Learned estimates of DFT results for materials that may not exist

1. cubic ordered CdTe0.875S0.125 (F-43m, No. 216): ML-r2SCAN+rVV10 direction-averaged phonon thermal conductivity of the isotopically pure crystal at 300 K from the Boltzmann transport equation with r2SCAN 3.3 W m-1 K-1
2. P2OSe2 (P-1): ML-r2SCAN+rVV10 direction-averaged phonon thermal conductivity of the isotopically pure crystal at 300 K from the Boltzmann transport equation with r2SCAN 2.06 W m-1 K-1
3. monoclinic FeBP2O6 (C2/c, No. 15), at 300 K: ML-r2SCAN+U+rVV10 isotopically pure lattice thermal conductivity 4.6 W m-1 K-1
4. tetragonal Ag2ZnGeS4 (I-42m, No. 121): ML-r2SCAN+rVV10 direction-averaged phonon thermal conductivity of the isotopically pure crystal at 300 K from the Boltzmann transport equation with r2SCAN 1.11 W m-1 K-1
5. rhombohedral Rb2K2HgSb2 (R-3m, No. 166), at 300 K: ML-r2SCAN+rVV10 isotopically pure lattice thermal conductivity 0.79 W m-1 K-1
6. tetragonal Ca3PbS9O3 (P-421m, No. 113): ML-r2SCAN+rVV10 direction-averaged phonon thermal conductivity of the isotopically pure crystal at 300 K from the Boltzmann transport equation with r2SCAN 0.67 W m-1 K-1
7. ZnFeAlO4 (Imma), at 300 K: ML-r2SCAN+U isotopically pure lattice thermal conductivity 22.0 W m-1 K-1
8. orthorhombic K2MgO2 (Ibam, No. 72): ML-r2SCAN+rVV10 direction-averaged phonon thermal conductivity of the isotopically pure crystal at 300 K from the Boltzmann transport equation with r2SCAN 3.10 W m-1 K-1
9. rhombohedral ThNBr (R-3m, No. 166), at 300 K: ML-r2SCAN+rVV10 isotopically pure lattice thermal conductivity 11.6 W m-1 K-1
10. monoclinic Mg2ZnTeO6 (P2/c, No. 13), at 300 K: ML-r²SCAN isotopically pure lattice thermal conductivity 5.3 W m-1 K-1
11. orthorhombic K6NaLi2Zr2ScBi6 (I222, No. 23), temperature: 300: ML-r2SCAN+rVV10 direction-averaged phonon thermal conductivity of the isotopically pure crystal at 300 K from the Boltzmann transport equation with r2SCAN 0.75 W m-1 K-1
12. rhombohedral Er3Lu5O12 (R-3, No. 148), temperature: 300: ML-r²SCAN direction-averaged phonon thermal conductivity of the isotopically pure crystal at 300 K from the Boltzmann transport equation with r2SCAN 11.8 W m-1 K-1
13. monoclinic Ba2GaSbO6 (P21/c, No. 14), at 300 K: ML-r²SCAN isotopically pure lattice thermal conductivity 3.5 W m-1 K-1
14. triclinic H8CS3Cl4 (P-1, No. 2), at 300 K: ML-r2SCAN+rVV10 isotopically pure lattice thermal conductivity 0.84 W m-1 K-1
15. monoclinic SrCa7Hf4Se2S14 (Pm, No. 6), at 300 K: ML-r2SCAN+rVV10 isotopically pure lattice thermal conductivity 2.63 W m-1 K-1
16. cubic RbYSe2 (Pm-3m, No. 221): ML-r2SCAN+rVV10 direction-averaged phonon thermal conductivity of the isotopically pure crystal at 300 K from the Boltzmann transport equation with r2SCAN 3.7 W m-1 K-1
17. ZnUO4 (Cmmm), at 300 K: ML-r²SCAN isotopically pure lattice thermal conductivity 5.4 W m-1 K-1
18. orthorhombic Ra4RhNbO8 (Cmmm, No. 65), at 300 K: ML-r²SCAN isotopically pure lattice thermal conductivity 4.4 W m-1 K-1
19. tetragonal In2Bi4SeO12 (I4/mcm, No. 140), temperature: 300: ML-r²SCAN direction-averaged phonon thermal conductivity of the isotopically pure crystal at 300 K from the Boltzmann transport equation with r2SCAN 1.68 W m-1 K-1
20. AgCuFeCrO4 (R3m), at 300 K: ML-r²SCAN isotopically pure lattice thermal conductivity 23.1 W m-1 K-1
21. BSe (C2/m), at 300 K: ML-r2SCAN+rVV10 isotopically pure lattice thermal conductivity 64 W m-1 K-1
22. Sr2C (Fm-3m): ML-r²SCAN direction-averaged phonon thermal conductivity of the isotopically pure crystal at 300 K from the Boltzmann transport equation with r2SCAN 6.9 W m-1 K-1
23. SrMgZnSb2 (Cmc21), at 300 K: ML-r2SCAN+rVV10 isotopically pure lattice thermal conductivity 1.65 W m-1 K-1
24. hexagonal TiCdSi2O7 (P63mc, No. 186): ML-r²SCAN direction-averaged phonon thermal conductivity of the isotopically pure crystal at 300 K from the Boltzmann transport equation with r2SCAN 3.7 W m-1 K-1